# Approximate values from a learned model (not calculations)

Task: estimate the ML-DFT (r2SCAN) result for a (131)-oriented CuZr₂Se₄ surface in C2/m.
Answer: γ_surf 0.37 J/m2

Task: estimate the ML-r2SCAN with HSE06 band edges result for Ru on 6H-SiC(000-1) (remark: this method failed a lab check).
Answer: Ec − EF at the interface 1.06 eV

Q: What does ML-hybrid DFT (HSE06) give for Bi₃AsTe₃S₃ in R3m?
A: The predicted electronic band gap is 0.68 eV.

Q: What does ML-DFT (r2SCAN) give for the Pt impurity in HCP Co at T = 400 K?
A: The grain boundary segregation free energy is -0.25 eV.

Task: estimate the ML-DFT (r2SCAN) result for glassy Si₀.₆₃Ta₀.₃₇O₂.₁₈₅ (remark: a learned potential made the glass).
Answer: predicted gap with tail states 4.11 eV

Q: What does ML-hybrid DFT (HSE06) give for NpPuS3 in Pnma?
A: The predicted electronic band gap is 1.06 eV.

Q: What does ML-r2SCAN with HSE06 band edges give for Li-site vanadium in LiAlGe in F4̄3m (remark: further charges may be stable)?
A: The (+/0) charge transition level above the VBM is 0.22 eV.

Q: What does ML-DFT (r2SCAN) give for a (022̄1)-oriented Sm₂Pt₃Zn surface in R3̄m?
A: The vacuum work function is 3.47 eV.